Estimates, from a fitted model

For each compound: ML-estimated formation energy [eV/atom]; ML-estimated Debye temperature [K]
Ti₂In₃ | -0.26, 303
La₂Zr₂Se₇ | -1.9, 241
Te2Bi11 | -0.07, 128
Cs₂RbLaBr₆ (Fm3̄m, no. 225) | -2.2, 118
ErScO₃ | -3.9, 512
Ca₃RuCl₉ | -2.1, 224
Tl(AgTe)₂ | -0.16, 115
K₁₂H₇ | -0.19, 204
Si₃Pt₅ | -0.64, 279
Mg2Sb | -0.38, 261
Zr₅Cd₃ | -0.17, 262
Li₂PbF₄ | -2.8, 297
DyFeMo₃W₂₁ | 0.03, 336
KFe₂H₉Br₂O₇ | -1.2, 301
Tl3Fe4CI3O13 | -1.2, 222
Rb₂MgSi₂O₆ | -2.9, 435
CrO12Sc6 | -3.5, 583
Ni₂DyAl | -0.53, 308
ordered Mg₀.₅Zn₀.₅ | -0.12, 347
GeC | 0.12, 741
Rb4Ga2O5 | -1.9, 262
InCo3O (Pm-3m) | -0.49, 332
Sc4SbS2 | -1.6, 350
Ce2ReO6 | -3.0, 364
NiS₄ | -0.26, 310
LiBrO3 | -0.74, 322
LiTe0.03Nb0.97O3 | -2.7, 526
GdAs₅O₁₄ | -1.8, 374
MnSeO₅ | -1.2, 415
Hg₂GeH₂O₅ | -1.0, 209
La₀.₉Lu₀.₁MnO₃.₁₅ | -3.0, 439
SrAl₁₂S₁₉ | -1.4, 425